{"compound": "Y3Mg4Cu4", "space_group": "Immm", "method": "ML-DFT-r2SCAN", "plasmonic quality −ε1/ε2 at 633 nm": 0.9}
{"compound": "hexagonal Ho (0001) grown on α-W (110), coincidence cell 3", "method": "ML-r2SCAN+rVV10", "contact potential [eV]": -1.6}